Learned estimates of DFT results for materials that may not exist (not simulated directly).

When CdCuGeO4 in P4122, no. 91 is calculated with ML-HSE, the clamped-ion dielectric permittivity ε(∞) is 4.1. We ran ML-HSE06, on the structure from r²SCAN+U on GaCoF6 in P-1 and found that its clamped-ion dielectric permittivity ε(∞) is 2.5. We ran ML-r²SCAN on In15BeAs15Te in Cm, no. 8 and found that its electronic dielectric permittivity εel (r2SCAN meta-GGA) is 12. When Hf3SeO5 in P31m, no. 157 is calculated with ML-r²SCAN, the electronic dielectric permittivity εel (r2SCAN meta-GGA) is 5.5.